Estimated by a model fitted to DFT

| Compound | Space group | System | Theory | Remark | Result |
|---|---|---|---|---|---|
| monoclinic HfO2 | - | P_Hf-F_i complex | surrogate HSE06 | - | binding energy (positive if they attract) (P_Hf(-3) + F_i(-1) → P_Hf–F_i(-4)) -0.1 eV |
| wurtzite GaN | P63mc | W on Ga's site next to a vacancy of N | ML-estimated HSE06 | - | equilibrium binding energy at the valence band's top -2.04 eV |
| θ-Al2O3 | - | Zr at a site normally held by Al paired with the Sb-on-Al substitution at nearest-neighbour distance | ML-estimated HSE06 | shallow levels aren't counted | position of the +1/0 level above the VBM 5.12 eV |
| alpha-quartz SiO2 | - | Al_Si-N_O complex | ML-HSE06 | shallow levels aren't counted | +2/+1 charge-state transition energy above the VBM 0.9 eV |
| wurtzite AlN | - | complex of substitutional As on the N sublattice and a Mg atom occupying an Al site | estimated HSE06 | - | association energy for As_N(+2) + Mg_Al(0) → As_N–Mg_Al(+2) 2.02 eV |
| bulk hexagonal BN | - | Zn_B substitutional defect adjacent to an extra N atom between lattice sites | ML-predicted HSE06 | - | binding energy evaluated at the valence band's top 1.97 eV |
| 4H-SiC | - | gold in place of one carbon atom next to substitutional magnesium on the silicon sublattice | estimated HSE06 | - | binding energy (positive if they attract) (Au_C(+1) + Mg_Si(0) → Au_C–Mg_Si(+1)) 2.5 eV |
| silicon | - | P_Si-K_i complex | ML-HSE06 | - | binding energy (positive if they attract) (P_Si(+1) + K_i(+1) + 2 e⁻ → P_Si–K_i(0)) 0.08 eV |
| bulk 2H-WSe2 | - | Cu atom at an interstitial site beside Re in place of one W atom | estimated HSE06 | - | pair binding energy (Re_W(0) + Cu_i(0) → Re_W–Cu_i(0)) 0.52 eV |
| rutile TiO2 | P42/mnm | Hf on Ti's site next to N on O's site | ML-predicted HSE06 | - | binding energy (positive if they attract) (Hf_Ti(0) + N_O(-1) → Hf_Ti–N_O(-1)) -0.17 eV |